ML estimates for known or invented materials (not simulated directly).

| compound | symmetry | case | functional | diffusion energy barrier [eV] |
|---|---|---|---|---|
| CuAl2-type FeGe2 | - | migration of the germanium interstitial, path: the easiest | ML-r2SCAN on a learned potential's paths | 0.16 |
| Mo2GaAgO8 | C2/c | gallium vacancy hopping, ion charge: 1, path: the easiest | ML-HSE06 on a learned potential's paths | 1.65 |